Rough figures, taken from calculations and perturbed at random

HfO2 in Pca21, La_Hf substitutional defect as a nearest neighbour of a single Ta atom replacing Hf | approximate HSE06 (remark: some electrons of La_Hf–Ta_Hf(-4) may be the host's own; La_Hf–Ta_Hf(-4) may not be converged) | E(-3/-4) − E_VBM: 5.98 eV
α-Al2O3, F atom occupying an O site next to F on the O site | approximate HSE06 | thermodynamic charge transition level (0/-2) from the valence band: 8.25 eV
wurtzite GaN, nearest-neighbour configuration of Zn substituting for Ga and C occupying one Ga site | approximate HSE06 | +1/0 thermodynamic level (from VBM): 0.8 eV
silicon, V_Si defect paired with one Zn atom in place of a host Si atom at nearest-neighbour distance | approximate HSE06 | transition level for 0/-1 relative to the VBM: 1.17 eV
alpha-quartz SiO2 in P3221, nearest-neighbour pair of the O_i defect and Hf substituting for Si | approximate HSE06 | pair binding energy (Hf_Si(0) + O_i(-1) → Hf_Si–O_i(-1)): 1.17 eV